Estimates for ideal, clean interfaces

Formula, Functional, Work of separation [J/m²]
Co3O4(100)/AlP(100), ML-estimated r2SCAN+rVV10, 3.58